Estimated by a model fitted to DFT

When a cubic ThN (100)/orthorhombic ZrSi (111) junction is calculated with ML-predicted r²SCAN+rVV10, the work of separation is 1.8 J/m^2.
We ran ML-predicted r²SCAN+rVV10 on a hexagonal AlN (0001)A/tetragonal CuAlSe2 (101) junction and found that its work of separation is 1.3 J/m^2.